Machine-learning estimates for possibly hypothetical materials:

Calculations on Mo2GeWO8 (space group I-4) with ML-r2SCAN (remark: without LO-TO splitting) yield a highest-frequency Γ mode without LO–TO splitting of 837 cm^-1.
Calculations on BaTaF7 (space group P21/m) with ML-r2SCAN (remark: without LO-TO splitting) yield a highest-frequency Γ mode without LO–TO splitting of 655 cm^-1.
Calculations on BaNd2BeO5 (space group P21/c) with ML-r2SCAN (remark: without LO-TO splitting) yield a highest-frequency Γ mode without LO–TO splitting of 794 cm^-1.
Calculations on Ni2MnGeO6 (space group P-1) with ML-r²SCAN+U (remark: without LO-TO splitting) yield a highest-frequency Γ mode without LO–TO splitting of 726 cm^-1.